Estimated by a model fitted to DFT

When Ta on the Y site next to In on the Y site in bixbyite yttria is calculated with ML-DFT-HSE06 (remark: shallow levels aren't counted), the ε(+1/0) − E$_v$ is 4.68 eV. We ran ML-DFT-HSE06 on B on Si's site next to interstitial Na in beta-Si3N4 (P63/m) (remark: shallow levels aren't counted) and found that its E$_c$ − ε(+1/0) is 5.52 eV. When Fe at an interstitial site next to Ge on the Si site in 3C-silicon carbide is calculated with ML-DFT-HSE06, the E$_b$ (energy released on pairing) for $\mathrm{Ge_{Si}}^{×}$ + $\mathrm{Fe_{i}}^{•}$ ⇌ ($\mathrm{Ge_{Si}}$–$\mathrm{Fe_{i}}$)$^{•}$ is -0.04 eV. When In on Ga's site next to interstitial Cu in wurtzite GaN (P63mc) is calculated with ML-predicted DFT-HSE06, the E$_b$ (energy released on pairing) for neutral pair from neutral constituents is 0.1 eV. When a substitutional Ga dopant next to a substitutional Ag dopant in silicon-I is calculated with estimated DFT-HSE06, the E$_b$ (energy released on pairing) for Fermi level at the valence band maximum is 1.28 eV. When Mo on the Zr site next to Hf on the Zr site in monoclinic zirconium dioxide is calculated with ML-DFT-HSE06, the E$_b$ (energy released on pairing) for $\mathrm{Hf_{Zr}}^{×}$ + $\mathrm{Mo_{Zr}}^{×}$ ⇌ ($\mathrm{Hf_{Zr}}$–$\mathrm{Mo_{Zr}}$)$^{×}$ is 0.01 eV. When Ca migration by the interstitial mechanism in Cu2O (Pn-3m) (cuprite, charge +2) is calculated with ML-DFT-r2SCAN, the migration barrier is 0.55 eV. When La on the In site next to Ge on the In site in zinc-blende indium(III) phosphide is calculated with estimated DFT-HSE06, the E$_b$ (energy released on pairing) for neutral pair from neutral constituents is 0.12 eV. When P on O's site next to P on Si's site in alpha-quartz SiO2 (P3221) is calculated with surrogate DFT-HSE06 (remark: shallow levels aren't counted), the E$_c$ − ε(+2/+1) is 6.03 eV. We ran surrogate DFT-HSE06 on Nb on the Hf site next to F on the O site in monoclinic hafnia (remark: shallow levels aren't counted) and found that its ε(0/-2) − E$_v$ is 5.67 eV. When Mn at an interstitial site next to Zn on the B site in h-boron nitride (P6$_3$/mmc, #194) is calculated with ML-predicted DFT-HSE06, the E$_b$ (energy released on pairing) for $\mathrm{Zn_{B}}$′ + $\mathrm{Mn_{i}}^{×}$ ⇌ ($\mathrm{Zn_{B}}$–$\mathrm{Mn_{i}}$)′ is 0.91 eV. When $\mathrm{Cu_{i}}$ migration in bulk 2H-molybdenum disulphide (P6$_3$/mmc, #194) (q = 0) is calculated with ML-estimated DFT-r2SCAN, the migration barrier is 0.63 eV. We ran surrogate DFT-HSE06 on Y on the Si site next to Sn on the Si site in Si$_2$N$_2$O (disilicon dinitride oxide) (Cmc2$_1$, #36) (remark: shallow levels aren't counted) and found that its ε(-1/-2) − E$_v$ is 5.84 eV. We ran ML-estimated DFT-HSE06 on a substitutional Zn dopant next to a substitutional As dopant in diamond-cubic germanium and found that its E$_b$ (energy released on pairing) for $\mathrm{As_{Ge}}^{•}$ + $\mathrm{Zn_{Ge}}$′′ ⇌ ($\mathrm{As_{Ge}}$–$\mathrm{Zn_{Ge}}$)′ is 0.87 eV. When a substitutional Te dopant next to a substitutional S dopant in C (carbon) (Fd$\bar{3}$m, #227) is calculated with surrogate DFT-HSE06, the E$_b$ (energy released on pairing) for neutral pair from neutral constituents is 2.71 eV. When W on the Ge site next to Sb on the Ge site in α-quartz germania is calculated with surrogate DFT-HSE06, the E$_b$ (energy released on pairing) for neutral pair from neutral constituents is 0.53 eV.